Machine-learning estimates, not calculations

The tungsten-cobalt pair (W_Hf–Coᵢ) in o-HfO₂ (Pca2₁) was studied in ML-HSE (remark: shallow levels aren't counted), where its (2+/+) double donor level above the valence band equals 3.22 eV.